Estimates from a network trained on simulations for possibly hypothetical materials (not first-principles results):

[ML-r²SCAN] CaCdFeAlO₅ (space group P2₁2₁2₁): hole effective mass mp* = 2.48 m0
[ML-r2SCAN+rVV10] CrSn3I2O4F2 (space group P21): hole effective mass mp* = 1.62 m0
[ML-r2SCAN+rVV10] Li₂PbTeO₆ (space group R3): hole effective mass mp* = 5.1 m0
[ML-r2SCAN+rVV10] K2CdIrSe4 (space group I-42m): hole effective mass mp* = 1.74 m0
[ML-r2SCAN+U] AcNpCu₃HgO₁₀ (space group C2/m): hole effective mass mp* = 5.1 m0
[ML-r²SCAN] Sb₂O(CN₂)₂ (space group C2/c): hole effective mass mp* = 0.97 m0
[ML-r2SCAN+U] Sr₂LaLuMn₂Nb₂O₁₂ (space group P1): hole effective mass mp* = 8.1 m0
[ML-r2SCAN+rVV10] C₃H₁₀N₂SeZn (space group Pbcm): hole effective mass mp* = 2.71 m0